However they are worded, all statements below give machine-learned estimates of the named method's results, not calculations or measurements. Some random noise has been added.

In this work, the work of separation for In2O3(110) (bixbyite structure) covered first with 9.6 atoms of F per square nanometre and then with RuAl(110) (remark: this method failed a lab check: a work of adhesion's change between two substrates) at the estimated r2SCAN+rVV10 level is 1.5 J/m².
Method: estimated r2SCAN; property: impurity-modified work of separation; structure: the Ni(001)/Ta-ended ε-TaN-type TaN(0001) stack with Ti at a dose of 1.1e15 cm^-2 between the layers (remark: not checked against measurements); value: 4.44 J/m2.
As for Cu(111)/rutile-type MgF2(100) with B at a dose of 2.4e14 cm^-2 between film and substrate (remark: this method failed a lab check: a work of adhesion's change between two substrates), the work of separation (relaxed, with the impurity staying on whichever surface gives the lower energy) with estimated r2SCAN+rVV10 comes out at 0.5 J/m2.
The estimated HSE06 incremental binding energy (separate cluster and interstitial minus the combined complex, all neutral) for the B interstitial bound to a vacancy with three In on neighbouring lattice sites in Si is 3.6 eV.
The table lists the estimated r2SCAN interface segregation energy (lowest-energy interface site minus semiconductor bulk site) for Ta at an interstitial site placed at the PdSn4 (relaxed from COD 1536196)-on-Si(110) interface (remark: an idealized interface) as -2.1 eV.
With estimated r2SCAN, the segregation energy (final minus initial energy as the dopant leaves the semiconductor interior for the best interface site) for a substitutional P atom at the interface of Ge(001) with an overlayer of Pt3Sn (relaxed from COD 1523555) (remark: an idealized interface) is -1.2 eV.
Entry for a film of Ce(111) on α-MoB-type MoB(110) with a sheet density of 1.2e15 O atoms per cm² at the interface (remark: not checked against measurements): estimated r2SCAN work of adhesion (energy per area to part the interface into relaxed surfaces, leaving the impurity where the energy is lower) = 0.4 J/m2.
For the pair binding strength (energy by which the neutral pair lies below its separate neutral constituents) of a vacancy on the W sublattice adjacent to a single Hf atom replacing W in monolayer WSe2, estimated HSE06 yields about 0.35 eV.
For the neutral-pair binding energy of the first-neighbour pair formed by a single Li interstitial and substitutional Y on the Ga site in GaN, estimated HSE06 yields about 0.4 eV.
According to estimated HSE06, the binding energy (drop in energy from two distant neutral defects to one neutral pair) for one Co atom in an interstitial position and the S_Si substitutional defect side by side in silicon equals 1.2 eV.
According to estimated r2SCAN, the segregation energy (energy change on moving the dopant from inside the semiconductor to its most stable interface site) for the Al interstitial at the V3B2 (relaxed from COD 1510850)/Si(001) interface (remark: an idealized interface) equals -2.4 eV.
In the case of the Rh(111)/baddeleyite-type ZrO2(-111) interface with 5.3 atoms of Cl per square nanometre (remark: not checked against measurements), the work of separation (relaxed, with the impurity staying on whichever surface gives the lower energy) from estimated r2SCAN is 0.00 J/m2.
For interstitial H directly beside F occupying one O site in Y2O3 (Ia-3), the binding energy (neutral pair relative to its separate neutral parts, positive if bound) expected from estimated HSE06 is about 0.70 eV.
If estimated r2SCAN is used for the Ag(111)/Ta-ended TaB2(0001) (aluminium diboride structure) stack with 5.2e14 Ti atoms per square centimetre between the layers (remark: not checked against measurements), the resulting relaxed work of separation (cost per unit area of detaching the film, with the impurity on the more favourable face) is 2.8 J/m².
With exchange and correlation described by estimated r2SCAN, the interface segregation energy for an extra Cl atom between lattice sites at the Ge(001) face beneath a layer of PtGe2 (CaCl2 type) (remark: an idealized interface) is about -1.9 eV.
